These calculated values have been blurred a little, so none is exact

| Formula | Case | Functional | Distance of the -1/-2 level below the conduction band [eV] |
|---|---|---|---|
| monoclinic HfO2 | missing oxygen atom beside barium at a hafnium site | approximate HSE06 | 0.08 |